Rough figures, taken from calculations and perturbed at random

## HfO2 [Pca21], Ta on the Hf sublattice with Al at a site normally held by Hf as its nearest neighbour
approximate HSE06 results
remark: some electrons of Al_Hf–Ta_Hf(-3) may be the host's own; some electrons of Al_Hf–Ta_Hf(-4) may be the host's own; Al_Hf–Ta_Hf(-4) may not be converged
thermodynamic -3/-4 level above the valence band: 5.75 eV

## wurtzite GaN, nearest-neighbor pair of a V_Ga vacancy and Mg in place of one Ga atom
approximate HSE06 results
remark: Mg_Ga–v_Ga can rearrange into a lower defect
transition level above valence band (-1/-2): 2.23 eV

## HfZrO4 [Pc], C substituting for O paired with Ta in place of one Hf atom, an ordered alloy
approximate HSE06 results
remark: the host may rearrange around C_O–Ta_Hf(+7); C_O–Ta_Hf(+7) may not be converged
(+7/+3) level measured from the valence band maximum: 2.71 eV